Machine-learning estimates, not calculations

* La(111) on Nb₂C(01−11): estimated r2SCAN+rVV10 (remark: this method has passed no lab check, and failed one on pairs that react) interfacial work of separation 2.67 J/m2